Surrogate-model predictions

crystal	method	remark	interfacial work of separation [J m⁻²]
TiTc(110) deposited on FeAl₆(001)	ML-predicted r²SCAN+rVV10	-	4.07
Cu₆Sn₅(100) deposited on tetragonal MoO₂(001)	ML-predicted r²SCAN+rVV10	-	1.26
PdTe₂(0001) deposited on PtCoO₂(0001)	ML-predicted r²SCAN+rVV10	-	3.4
Ba₂Bi₂O₅(100) deposited on SnS₂(0001)	ML-predicted r²SCAN+rVV10	-	0.27
Pnnm Pd2B(010) on P-6m2 TaN(11-20)	ML-predicted r²SCAN+rVV10	-	2.88
Zr₃Al₃C₅(0001) deposited on Ti₃Ge(101)	ML-predicted r²SCAN+rVV10	-	2.68
ZrSe₃(101) deposited on LaCuO₂(01-12)	ML-predicted r²SCAN+rVV10	-	0.56
P6/mmm HfB2(10-11) on P63/mmc Nb2GaC(0001)	ML-predicted r²SCAN+rVV10	-	4.71
P42/mnm RuO2(101) on Pm-3m CoGa(110)	ML-predicted r²SCAN+rVV10	-	2
Pm-3m TmTl(111) on I4/mmm NbGa3(001)	ML-predicted r²SCAN+rVV10	-	2.28
MgAu(111) deposited on BaSrTi₂O₆(110) [perovskite (100)]	ML-predicted r²SCAN+rVV10	this method failed a lab check: work of separation	1.74
Cmcm TaB(111) on C2/m NbSb2(10-1)	ML-predicted r²SCAN+rVV10	-	1.99
Cd(0001) on Zr-ended SrZrO3(010) (orthorhombic perovskite structure)	ML-predicted r²SCAN+rVV10	this method failed a lab check: a work of adhesion's change between two substrates	0.7
Ba₃W₂O₉(11-20) deposited on SnO₂(101)	ML-predicted r²SCAN+rVV10	-	0.94
NiAl(110) deposited on ZnTiO₃(0001)	ML-predicted r²SCAN+rVV10	this method failed a lab check: a work of adhesion's change between two substrates	1.21
ScB₁₂(100) deposited on IrO₂(100)	ML-predicted r²SCAN+rVV10	-	3.79
MnSb(10-10) deposited on cubic ZrO₂(110)	ML-predicted r²SCAN+rVV10	this method failed a lab check: work of separation	0.7
Ni₃Sn₄(100) deposited on Rh(111)	ML-predicted r²SCAN+rVV10	-	3.27
NdSe(100) deposited on MgB₂(10-10)	ML-predicted r²SCAN+rVV10	-	2.05
Hf(0001) on Al-ended Ta2AlC(0001) (211 MAX structure)	ML-predicted r²SCAN+rVV10	this method has passed no lab check, and failed one on pairs that react	3.78
Li(110) deposited on RuO₂(110)	ML-predicted r²SCAN+rVV10	this method has passed no lab check, and failed one on pairs that react	3.53
TiSe(10-10) deposited on Mo₅Si₃(100)	ML-predicted r²SCAN+rVV10	-	2.61
Pt(100) deposited on Mn₂Au(001)	ML-predicted r²SCAN+rVV10	-	4.84
NdSe(100) deposited on BaNb₄O₆(001)	ML-predicted r²SCAN+rVV10	-	2.08